Machine-learning estimates, not calculations

| Crystal | Space group | System | Functional | Remark | Result |
|---|---|---|---|---|---|
| cubic InP | F-43m | F_P-Mg_In complex | ML-predicted HSE06 | shallow levels aren't counted | thermodynamic 0/-1 level above the valence band 1.24 eV |
| hafnon (HfSiO4) | - | potassium replacing a hafnium atom next to tin substituting for silicon | ML-predicted HSE06 | shallow levels aren't counted | energy of the +2/+1 transition above the valence band top 0.14 eV |
| β-Ga2O3 | - | W substituting for Ga and the V_O defect on neighbouring sites | ML-HSE06 | shallow levels aren't counted | +5/+4 charge-state transition energy above the VBM 1.14 eV |
| wurtzite GaN | - | one Sr atom in place of a host Ga atom paired with Ca at a site normally held by Ga at nearest-neighbour distance | ML-predicted HSE06 | shallow levels aren't counted | location of ε(+1/0) above the valence band edge 0.4 eV |
| InGaZnO4 | P2/m | silicon atom occupying an oxygen site beside calcium substituting for zinc, an ordered alloy | surrogate HSE06 | shallow levels aren't counted | E(+4/+2) − E_VBM 1.48 eV |
| 4H-SiC | - | 1NN complex of Ag occupying one C site with a vacancy on the Si sublattice | estimated HSE06 | shallow levels aren't counted | +2/+1 level, VBM-referenced 0.07 eV |
| cubic Y2O3 | Ia-3 | Mn_Y substitution paired with interstitial Ni | ML-predicted HSE06 | shallow levels aren't counted | E(+2/+1) − E_VBM 1.76 eV |
| cubic Sc2O3 | Ia-3 | substitutional Re on the Sc sublattice next to a Li_i interstitial | ML-predicted HSE06 | shallow levels aren't counted | +3/+2 level, VBM-referenced 2.88 eV |
| θ-Al2O3 | - | one Na atom in place of a host Al atom and the Mn interstitial side by side | estimated HSE06 | shallow levels aren't counted | (+2/+1) level measured from the valence band maximum 0.87 eV |
| diamond cubic Si | Fd-3m | Pt_Si-Si_i pair | estimated HSE06 | shallow levels aren't counted | position of the +2/+1 level above the VBM 0.23 eV |
| low quartz (SiO2) | - | nearest-neighbor pair of tellurium substituting for oxygen and substitutional phosphorus on the silicon sublattice | surrogate HSE06 | shallow levels aren't counted | +3/+2 level, VBM-referenced 0.16 eV |
| monoclinic ZrO2 | - | Mg in place of one Zr atom paired with an O atom at an interstitial site | ML-HSE06 | shallow levels aren't counted | +1/0 level, VBM-referenced 1 eV |
| wurtzite BeO | - | empty Be lattice site adjacent to a single Ga atom replacing O | surrogate HSE06 | shallow levels aren't counted | transition level above valence band (+3/+2) 1.8 eV |
| wurtzite AlN | - | B at an Al site paired with a Br atom occupying a N site | ML-HSE06 | shallow levels aren't counted | transition level above valence band (0/-1) 5.46 eV |
| SiGe, ordered as zinc blende (the real alloy is random) | - | nearest-neighbor pair of a ruthenium atom occupying a germanium site and an As_Si substitution | ML-estimated HSE06 | shallow levels aren't counted | thermodynamic 0/-1 level above the valence band 0.99 eV |
| rutile SnO2 | P42/mnm | nearest-neighbour pair of As substituting for O and the Te-on-O substitution | ML-estimated HSE06 | shallow levels aren't counted | ε(+3/+1) − E_V 1.48 eV |